Estimates for ideal, clean interfaces

formula & theory & remark & result \\
\hline
cubic CoAl(100)/cubic ZnTe(110) interface & ML-predicted r2SCAN+rVV10 & this method failed a lab check: work of separation & work of interfacial separation 2.48 J/m² \\
cubic Cs2PtCl6(100)/cubic CaTe(100) interface & ML-predicted r2SCAN+rVV10 & - & work of interfacial separation 0.16 J/m² \\
Ce(001) in contact with NbB(111) (CrB type) & ML-predicted r2SCAN+rVV10 & this method has passed no lab check, and failed one on pairs that react & work of separation (WoS) 3.17 J/m² \\
Fm-3m Co(110) on Im-3m W(110) & ML-predicted r2SCAN+rVV10 & - & work of interfacial separation 5.21 J/m² \\